Surrogate-model predictions

{"formula": "baddeleyite-type HfO2", "case": "nearest-neighbor pair of a Co atom at an interstitial site and O in place of one Hf atom", "xc": "ML-HSE06", "defect-pair binding energy for O_Hf(-2) + Co_i(+1) → O_Hf–Co_i(-1) [eV]": 2.69}
{"formula": "diamond cubic Si", "sg": "Fd-3m", "case": "N_Si-Fe_i complex", "xc": "surrogate HSE06", "binding energy (positive if they attract) (N_Si(0) + Fe_i(+1) → N_Si–Fe_i(+1)) [eV]": 1.02}
{"formula": "4H-SiC", "case": "single Ni interstitial with Ga occupying one Si site as its nearest neighbour", "xc": "ML-predicted HSE06", "binding energy of the neutral pair [eV]": 1.7}
{"formula": "alpha-quartz SiO2", "sg": "P3221", "case": "one Zr atom in place of a host Si atom next to a single As atom replacing O", "xc": "surrogate HSE06", "binding energy (positive if they attract) (As_O(+1) + Zr_Si(0) → As_O–Zr_Si(+1)) [eV]": 0.98}
{"formula": "Hf0.5Zr0.5O2 in hafnia's polar orthorhombic form, with Hf and Zr in alternate (001) planes", "case": "V_Zr defect next to Ag substituting for Hf", "xc": "ML-predicted HSE06", "energy lowering upon pairing, Ag_Hf(-3) + v_Zr(-2) → Ag_Hf–v_Zr(-5) [eV]": -0.01}
{"formula": "α-Al2O3", "sg": "R-3c", "case": "Br on O's site next to interstitial Cr", "xc": "ML-estimated HSE06", "reaction energy gain for Br_O(+1) + Cr_i(+2) → Br_O–Cr_i(+3) [eV]": -0.6}